A fitted model's guesses for real and hypothetical materials (not calculations).

ML-r2SCAN+rVV10 run on amorphous CoNH (atomic ratio Co:N:H = 31:43:26, ρ = 2.477 g/cm³) (remark: a learned potential made the glass) finished: average bond length = 1.860 Å
ML-r2SCAN run on Ca5 N2 Sn3 Sr2 [Cmmm] finished: product of resistivity and electron mean free path along the least favourable axis = 329 ×10⁻¹⁶ Ω m²
ML-r2SCAN+U run on Co1 F13 Fe2 Fr2 Li3 [C2/c] finished: estimated direct band gap deformation potential ∂Eg,dir/∂ln V = 1.29 eV
ML-r2SCAN run on Ca3 N3 Pt4 [I-43d] finished: ε″ (interband, 2 eV) = 9.0
ML-r2SCAN run on Ag1 Au5 Sb1 [P4/mmm] finished: unscreened plasma energy (minimum over polarisation directions) = 6.96 eV
ML-r2SCAN run on Fe3Cu2Pd11Rh [C2/m] finished: ε2 at 633 nm = 25.4
ML-r2SCAN run on Ge3 Mg1 O9 Zr1 [P-6c2] finished: αh = 7.0
ML-r2SCAN+rVV10 run on Hg3O2(SO4) [P3121] finished: estimated smallest valence-to-conduction band separation at the same k-point = 1.26 eV